Estimated by a model fitted to DFT

Cu2O (Pn-3m), Br on O's site next to Lu on Cu's site by ML-predicted HSE06 hybrid DFT -> binding energy (positive if they attract) (Fermi level at the conduction band's bottom) 0.43 eV
GaN (gallium mononitride), O-Sb pair (O(N)–Sb(Ga)) by estimated HSE06 hybrid DFT (remark: shallow levels aren't counted) -> transition level below conduction band (+3/+2) 1.09 eV
2H-WSe2 (P63/mmc), C on W's site next to interstitial Be by ML-HSE06 hybrid DFT -> binding energy (positive if they attract) (C_W(-1) + Be_i(+1) → C_W–Be_i(0)) 2.54 eV
HfZrO4 (hafnium zirconate) (Pc), Na-P pair (Na(Zr)–P(Hf)), ordered alloy by surrogate HSE06 hybrid DFT -> binding energy (positive if they attract) (Na_Zr(-1) + P_Hf(+1) → Na_Zr–P_Hf(0)) 1.18 eV
monoclinic hafnium(IV) oxide, Br-vacancy pair (Br(O)–V(O)) by estimated HSE06 hybrid DFT (remark: shallow levels aren't counted) -> transition level above valence band (+3/+2) 3.72 eV
InP (indium monophosphide), Cd-Sr pair (Cd(In)–Sr(In)) by surrogate HSE06 hybrid DFT (remark: shallow levels aren't counted) -> transition level above valence band (0/-2) 0.41 eV
4H-carborundum, complex formed by a Ti-on-Si substitution and a vanadium-on-Si substitution by ML-predicted HSE06 hybrid DFT -> binding energy (positive if they attract) (Fermi level at the conduction band's bottom) 0.06 eV
antiferrodistortive strontium titanium trioxide, Hf-H pair (Hf(Sr)–H(i)) by ML-estimated HSE06 hybrid DFT (remark: shallow levels aren't counted) -> transition level above valence band (+3/+1) 3.26 eV
monoclinic ZrO2 (P21/c), C on O's site next to Na on Zr's site by surrogate HSE06 hybrid DFT -> binding energy (positive if they attract) (C_O(+4) + Na_Zr(-3) → C_O–Na_Zr(+1)) 3.7 eV
hexagonal lanthanum sesquioxide (P-3m1), C-Mg pair (C(La)–Mg(La)) by ML-predicted HSE06 hybrid DFT (remark: shallow levels aren't counted) -> transition level above valence band (0/-4) 4.14 eV
2H-MoS2 (P63/mmc), C on S's site next to Ge on Mo's site by ML-predicted HSE06 hybrid DFT -> binding energy (positive if they attract) (between neutral defects) 0.34 eV
ZnTe (zinc telluride), diffusion of interstitial Br, q = -1 by estimated r2SCAN meta-GGA -> migration barrier 1 eV
Si (elemental silicon), B-Cl pair (B(Si)–Cl(Si)) by ML-estimated HSE06 hybrid DFT -> binding energy (positive if they attract) (B_Si(-1) + Cl_Si(+3) → B_Si–Cl_Si(+2)) 1.38 eV
rutile titanium(IV) oxide, vacancy-mediated Se diffusion on the O sublattice, q = +2 by ML-estimated r2SCAN meta-GGA -> migration barrier 1.83 eV
zincblende zinc monosulfide, vacancy-mediated W diffusion on the Zn sublattice, q = +2 by ML-estimated r2SCAN meta-GGA -> migration barrier 2.05 eV
sinoite (disilicon dinitride oxide), Ga-Sc pair (Ga(Si)–Sc(Si)) by ML-estimated HSE06 hybrid DFT (remark: shallow levels aren't counted) -> transition level above valence band (+1/0) 0.23 eV